According to ML-GW (G0W0 from r2SCAN), KHgP (P4/nmm, tetragonal) has a predicted bandgap energy of 0.6 eV. At the ML-HSE06 level, MoBr3Cl (Cc) shows a predicted bandgap energy of 1.0 eV. At the ML-HSE06 level, C$_3$H$_5$F$_3$VN$_2$ (C2/c, monoclinic) shows a predicted bandgap energy of 3.7 eV. According to ML-HSE06, Li$_3$Gd$_2$HBr$_7$Cl (P6$_3$mc, hexagonal) has a predicted bandgap energy of 4.9 eV. According to ML-HSE06, Zn$_2$Au$_2$O$_3$ (P4/m, tetragonal) has a predicted bandgap energy of 1.5 eV. At the ML-HSE06 level, Na15Pt8RbH16F64 (C2) shows a predicted bandgap energy of 4.3 eV. At the ML-HSE06 level, PbPtTe$_2$ (R3m, rhombohedral) shows a predicted bandgap energy of 0.0 eV. According to ML-HSE06, KCu$_2$SiSe$_2$F$_3$ (P$\bar{4}$, tetragonal) has a predicted bandgap energy of 2.4 eV. At the ML-G0W0 with spin-orbit coupling level, Ni$_{10}$InP$_5$O$_{24}$ (P$\bar{1}$, triclinic) shows a predicted bandgap energy of 4.4 eV. According to ML-HSE06, NaSr$_2$(BO$_3$)F$_2$ (R32, rhombohedral) has a predicted bandgap energy of 5.8 eV. At the ML-HSE06 level, Y$_2$SeO$_6$ (P321, trigonal) shows a predicted bandgap energy of 4.5 eV. According to ML-G0W0 with spin-orbit coupling, ZnC$_5$PO$_3$NH$_6$Br$_2$ (P2$_1$/c, monoclinic) has a predicted bandgap energy of 5.8 eV.